Calculated results with some random noise added

[approximate DFT-r2SCAN] fluorite-type CaF2 (Fm-3m), interstitial silicon (Si_i) diffusion, 4+ charge state (remark: 8 of the search's elastic bands or relaxations gave no result, which could hide a lower path; r2SCAN's barrier changed by -0.53 eV from the smaller supercell to the larger, so it may not be converged in the cell's size; Not every hop of the path was converged in the final supercell; The lowest form's or the saddle's largest moves, in the smaller cell and then in HSE06, add up to over 0.8 Å, so HSE06's value is less sure): migration barrier for 3D diffusion = 1.63 eV
[approximate DFT-HSE06] molybdenite (MoS2) (P63/mmc), P_S–N_S pair (remark: N_S–P_S(-2) has its parts in two layers): (0/2-) level relative to the valence band maximum = 0.22 eV
[approximate DFT-HSE06] bixbyite In2O3 (Ia-3), Ga on In's site next to interstitial O: (2+/+) level relative to the valence band maximum = 1 eV
[approximate DFT-HSE06] cubic AlAs, V_As–C_As pair: binding energy E_b ((C_As-V_As)^{0} from C_As^{-} + V_As^{+}, positive = bound) = 0.82 eV
[approximate DFT-HSE06] wurtzite GaN (P63mc), H_i–F_i pair (remark: F_i–H_i(+2) can rearrange into a lower defect; F_i–H_i can rearrange into a lower defect; F_i can rearrange into a lower defect): binding energy E_b (Fermi level at the valence band maximum, positive = bound) = 0.35 eV
[approximate DFT-HSE06] CuAu-I ordered InGaAs2 (P-4m2), Be on Ga's site next to Te on As's site, an ordered alloy: binding energy E_b (neutral defects, positive = bound) = 0.93 eV
[approximate DFT-HSE06] 3C-SiC (F-43m), Al on Si's site next to N on C's site: binding energy E_b (Fermi level at the conduction band minimum, positive = bound) = 1.12 eV
[approximate DFT-HSE06] h-BN (P63/mmc), N_B–Mg_B pair: binding energy E_b (Fermi level in the middle of the gap, positive = bound) = 1.18 eV